| Crystal | Space group | Functional | DFT-r2SCAN adsorption energy of atomic fluorine [eV] |
|---|---|---|---|
| (0001)-oriented Zr₁₀Ga₃N₃ surface | #189 | ML-r2SCAN | -3.38 |